{"compound": "Pd2Ge deposited on Ga2AsSb(110)", "method": "ML-r2SCAN", "interface energy [J m⁻²]": 0.53}
{"compound": "Ta2B on Si(110)", "method": "ML-r2SCAN", "interface energy [J m⁻²]": 1.09}
{"compound": "VCoSi deposited on AlGaN2(0001)", "method": "ML-r2SCAN", "interface energy [J m⁻²]": 2.30}
{"compound": "NiB on Ga2AsP(001)", "method": "ML-r2SCAN", "interface energy [J m⁻²]": 0.99}
{"compound": "TiB2 on CdSe(000-1)", "method": "ML-r2SCAN", "interface energy [J m⁻²]": 1.46}
{"compound": "HfRu deposited on ZnTe(110)", "method": "ML-r2SCAN", "interface energy [J m⁻²]": 1.06}
{"compound": "NiAs2 on Ge(111)", "method": "ML-r2SCAN", "interface energy [J m⁻²]": 0.81}
{"compound": "Sm deposited on 3C-SiC(110)", "method": "ML-r2SCAN", "interface energy [J m⁻²]": 1.02}
{"compound": "FeNi3 deposited on BeTe(001)", "method": "ML-r2SCAN", "interface energy [J m⁻²]": 1.86}
{"compound": "Ni2Si deposited on InAs(110)", "method": "ML-r2SCAN", "interface energy [J m⁻²]": 1.38}
{"compound": "Sc3Si5 deposited on InGaP2(001)", "method": "ML-r2SCAN", "interface energy [J m⁻²]": -0.02}
{"compound": "TaNi2Ga on 6H-SiC(000-1)", "method": "ML-r2SCAN", "interface energy [J m⁻²]": 1.67}
{"compound": "Sb deposited on InGaP2(110)", "method": "ML-r2SCAN", "interface energy [J m⁻²]": 0.54}
{"compound": "CrB2 on InAlP2(110)", "method": "ML-r2SCAN", "interface energy [J m⁻²]": 1.68}
{"compound": "ErAs deposited on CdZnTe2(001)", "method": "ML-r2SCAN", "interface energy [J m⁻²]": 0.28}
{"compound": "NiZn deposited on GaN(0001)", "method": "ML-r2SCAN", "interface energy [J m⁻²]": 1.47}
{"compound": "CoAl on AlGaN2(0001)", "method": "ML-r2SCAN", "interface energy [J m⁻²]": 1.76}
{"compound": "FeB4 deposited on AlGaN2(0001)", "method": "ML-r2SCAN", "interface energy [J m⁻²]": 1.75}
{"compound": "TiRh3 deposited on CdSe(0001)", "method": "ML-r2SCAN", "interface energy [J m⁻²]": 0.60}
{"compound": "Hf3Si2 deposited on 6H-SiC(0001)", "method": "ML-r2SCAN", "interface energy [J m⁻²]": 1.80}
{"compound": "TaNi3 on diamond(110)", "method": "ML-r2SCAN", "interface energy [J m⁻²]": 3.92}
{"compound": "Bi on AlGaAs2(110)", "method": "ML-r2SCAN", "interface energy [J m⁻²]": 0.68}
{"compound": "MnSi deposited on ZnS(001)", "method": "ML-r2SCAN", "interface energy [J m⁻²]": 2.17}
{"compound": "Au3Cu deposited on InGaAs2(001)", "method": "ML-r2SCAN", "interface energy [J m⁻²]": 0.57}
{"compound": "Ti3Cu4 on ZnTe(001)", "method": "ML-r2SCAN", "interface energy [J m⁻²]": 0.28}
{"compound": "YNi3 deposited on GaN(10-10)", "method": "ML-r2SCAN", "interface energy [J m⁻²]": 0.67}
{"compound": "AuGa2 deposited on GaP(100)", "method": "ML-r2SCAN", "interface energy [J m⁻²]": 0.86}
{"compound": "PdCu3 deposited on H-terminated diamond(110)", "method": "ML-r2SCAN", "interface energy [J m⁻²]": 0.51}
{"compound": "PdSi deposited on AlGaAs2(110)", "method": "ML-r2SCAN", "interface energy [J m⁻²]": 0.79}
{"compound": "MgEr on Si(001), with segregated Ge", "method": "ML-r2SCAN", "interface energy [J m⁻²]": -0.71}
{"compound": "VIr3 on BeTe(001)", "method": "ML-r2SCAN", "interface energy [J m⁻²]": 1.46}
{"compound": "HfAl3 deposited on GaN(10-10)", "method": "ML-r2SCAN", "interface energy [J m⁻²]": 0.60}